SrCuC (space group P-3) by ML-DFT (r2SCAN) => bulk modulus 57 GPa
Na3Sb(10-10)/RuGa2(001) by ML-r²SCAN+rVV10 with HSE06 band edges => valence offset (film less substrate) -0.98 eV
CuMg2AlS4 (space group I-42m), Co at the Mg position by ML-r²SCAN with HSE06 band edges (remark: further charges may be stable) => transition level above valence band (0/-1) 2.88 eV
Al4Ge65Sb5Te7Se19 glass (at.%) by ML-r²SCAN+D3 (remark: a learned potential made the glass) => predicted gap without tail states 1.25 eV
SnO2-In2O3-Ga2O3 glass (molar ratio 65.8:24.2:10.1) by ML-DFT (r2SCAN) (remark: a learned potential made the glass) => static dielectric constant 14.9
Sr6CuNi4O15 (space group C2), Mg on Cu's site by ML-hybrid DFT (HSE06) (remark: further charges may be stable) => transition level above valence band (+1/0) 0.39 eV
YIr6Ge4 (space group C2/m), (10-1) surface by ML-RPBE => adsorption energy of CH3 by RPBE 0.41 eV
amorphous As21S14Se65 by ML-hybrid DFT (HSE06) (remark: a learned potential made the glass) => predicted gap without tail states 2.27 eV
BaSrMgMoO6 (space group F-43m) by ML-hybrid DFT (HSE06) => predicted band gap 3.46 eV
PrAsO4 (space group I41/amd), As on the Pr site by ML-r²SCAN with HSE06 band edges (remark: further charges may be stable; 4f levels left out) => transition level above valence band (+1/0) 1.16 eV
HgZn2Be2S5 (space group Cmc21), missing Hg atom by ML-r²SCAN+rVV10 with HSE06 band edges (remark: further charges may be stable) => transition level above valence band (0/-1) 0.69 eV
Imma Ca3GeO(121) on P63/mmc AgCoO2(0001) by ML-r²SCAN+rVV10 with HSE06 band edges => valence offset (film less substrate) 1.89 eV